Estimated by a model fitted to DFT

Calculations on a K(110) coating on Ta3N5(110) with ML-estimated r2SCAN+rVV10 (remark: this method failed its lab check) yield an interface separation energy of 1.02 J/m2.
With ML-estimated r2SCAN+rVV10, we obtain for a film of hexagonal AlTi4N3(0001) on hexagonal Ta3AlC2(0001) a work of separation per unit area of 5.85 J/m2.
Calculations on a film of tetragonal NbRu(101) on cubic CdS(110) with ML-estimated r2SCAN+rVV10 (remark: this method failed a lab check: work of separation) yield a work of separation per unit area of 2.09 J/m2.
Calculations on Pm-3m Ti3InN(100) on Fd-3m ZnFe2O4(100) with ML-estimated r2SCAN+rVV10 (remark: this method failed a lab check: work of separation) yield a work of separation per unit area of 4.12 J/m2.
With ML-estimated r2SCAN+rVV10, we obtain for Cmcm V2B3(010) on P42/mmc PtS(110) (remark: this method failed a lab check: work of separation) a work of separation per unit area of 3.65 J/m2.
With ML-estimated r2SCAN+rVV10, we obtain for a film of orthorhombic Mo2C(101) on tetragonal Th2N2Te(101) (remark: this method failed a lab check: work of separation) a work of separation per unit area of 2.21 J/m2.
Calculations on a film of cubic Nb3Au(110) on rhombohedral RbLaS2(10-14) with ML-estimated r2SCAN+rVV10 (remark: this method failed a lab check: work of separation) yield a work of separation per unit area of 1.29 J/m2.
With ML-estimated r2SCAN+rVV10, we obtain for a film of orthorhombic GdGaO3(001) on hexagonal CaP(10-10) a work of separation per unit area of 1.75 J/m2.
With ML-estimated r2SCAN+rVV10, we obtain for a film of orthorhombic TaB(001) on rhombohedral YOF(0001) (remark: this method failed a lab check: work of separation) a work of separation per unit area of 0.87 J/m2.
With ML-estimated r2SCAN+rVV10, we obtain for P63/mmc MnAs(10-11) on P-6m2 ZrTe(11-20) a work of separation per unit area of 1.93 J/m2.
Calculations on a film of cubic V(110) on hexagonal MgB2(10-11) with ML-estimated r2SCAN+rVV10 yield a work of separation per unit area of 4.36 J/m2.
With ML-estimated r2SCAN+rVV10, we obtain for Ni(111) on Mo5Si3(101) (W5Si3 structure) (remark: this method has passed no lab check, and failed one on pairs that react) an interface separation energy of 4.26 J/m2.
With ML-estimated r2SCAN+rVV10, we obtain for P63/mcm Hf5Al3N(10-10) on Fddd Sc2Te3(001) (remark: this method failed a lab check: work of separation) a work of separation per unit area of 1.15 J/m2.
With ML-estimated r2SCAN+rVV10, we obtain for a film of tetragonal NbAs(101) on trigonal BaZnO2(10-10) (remark: this method failed a lab check: work of separation) a work of separation per unit area of 2.07 J/m2.
Calculations on a film of cubic NbIr3(111) on cubic Ni(100) with ML-estimated r2SCAN+rVV10 yield a work of separation per unit area of 4.84 J/m2.
With ML-estimated r2SCAN+rVV10, we obtain for a film of orthorhombic PbO(100) on rhombohedral LaAlO3(10-11) a work of separation per unit area of 0.58 J/m2.
With ML-estimated r2SCAN+rVV10, we obtain for a film of rhombohedral ZnCO3(10-14) on cubic KBr(100) a work of separation per unit area of 0.37 J/m2.
Calculations on a film of monoclinic Nb2Se(001) on cubic LaH2(110) with ML-estimated r2SCAN+rVV10 yield a work of separation per unit area of 1.08 J/m2.
With ML-estimated r2SCAN+rVV10, we obtain for a Re(0001) coating on V-terminated V3Si(111) (remark: this method has passed no lab check, and failed one on pairs that react) an interface separation energy of 5.16 J/m2.
Calculations on a film of cubic DyH2(110) on cubic Y2Ti2O7(110) with ML-estimated r2SCAN+rVV10 (remark: this method failed a lab check: work of separation) yield a work of separation per unit area of 1.44 J/m2.
Calculations on a film of tetragonal Zr3Si(100) on cubic TbZn(100) with ML-estimated r2SCAN+rVV10 yield a work of separation per unit area of 2.98 J/m2.
Calculations on a film of monoclinic ScTaO4(010) on orthorhombic CdP2(010) with ML-estimated r2SCAN+rVV10 yield a work of separation per unit area of 0.62 J/m2.
Calculations on a film of tetragonal Zr3Te(110) on orthorhombic YGe(010) with ML-estimated r2SCAN+rVV10 yield a work of separation per unit area of 2.84 J/m2.
Calculations on a film of trigonal SrMg2N2(0001) on cubic LiI(111) with ML-estimated r2SCAN+rVV10 yield a work of separation per unit area of 0.61 J/m2.